# Learned estimates of DFT results for real and hypothetical materials

formula, symmetry, functional, real relative permittivity (n² − k²) at 633 nm
tetragonal TaCo2Al3, "P4/mmm, #123", ML-r2SCAN meta-GGA, -1